1. monoclinic Tl3As2Cl9 in No. 9: ML-r²SCAN+rVV10 maximum phonon gap width Δω_max 33 1/cm
2. monoclinic Y14Lu3In2Ga24Cu2 in No. 10: ML-r²SCAN maximum phonon gap width Δω_max 5 1/cm
3. cubic PtSe2 in No. 205: ML-r²SCAN maximum phonon gap width Δω_max 12 1/cm
4. cubic CaHg3Te4 in No. 215: ML-r²SCAN+rVV10 maximum phonon gap width Δω_max 50 1/cm
5. monoclinic SrLaCoRuO6 in No. 7: ML-r²SCAN+U maximum phonon gap width Δω_max 45 1/cm
6. tetragonal Ba2SrV3O9 in No. 99: ML-r²SCAN maximum phonon gap width Δω_max 50 1/cm
7. orthorhombic CaY2Ge4O12 in No. 67: ML-r²SCAN maximum phonon gap width Δω_max 104 1/cm
8. tetragonal Cs8NaCu7Se16 in No. 115: ML-r²SCAN maximum phonon gap width Δω_max 39 1/cm
9. monoclinic C8H16Au2N8Ca in No. 12: ML-r²SCAN+rVV10 maximum phonon gap width Δω_max 1387 1/cm
10. trigonal Na2Cr2TiS6 in No. 162: ML-r²SCAN maximum phonon gap width Δω_max 0 1/cm
11. hexagonal Na3Sr3InP4 in No. 186: ML-r²SCAN+rVV10 maximum phonon gap width Δω_max 16 1/cm
12. TlScSe3 in C2/m: ML-r²SCAN maximum phonon gap width Δω_max 7 1/cm
13. BaPtGa in Pnma: ML-r²SCAN maximum phonon gap width Δω_max 10 1/cm
14. cubic Mg3La2Al18 in No. 227: ML-r²SCAN maximum phonon gap width Δω_max 13 1/cm
15. orthorhombic Cu2ZnGeSe2S2 in No. 42: ML-r²SCAN maximum phonon gap width Δω_max 27 1/cm
16. triclinic Li3CoO3 in No. 2: ML-r²SCAN+U maximum phonon gap width Δω_max 4 1/cm
17. tetragonal FeSiTaO6 in No. 81: ML-r²SCAN maximum phonon gap width Δω_max 109 1/cm
18. rhombohedral CaTiO3 in No. 160: ML-r²SCAN maximum phonon gap width Δω_max 66 1/cm
19. trigonal Na6GdBiS6 in No. 147: ML-r²SCAN maximum phonon gap width Δω_max 4 1/cm
20. orthorhombic U4AsP3O18 in No. 64: ML-r²SCAN+U maximum phonon gap width Δω_max 204 1/cm
21. tetragonal SeS2 in No. 122: ML-r²SCAN+rVV10 maximum phonon gap width Δω_max 109 1/cm
22. cubic La3ScPd8 in No. 227: ML-r²SCAN maximum phonon gap width Δω_max 5 1/cm
23. Sn2O3 in P-1: ML-r²SCAN+U maximum phonon gap width Δω_max 19 1/cm
24. triclinic BaGe2O5 in No. 2: ML-r²SCAN maximum phonon gap width Δω_max 42 1/cm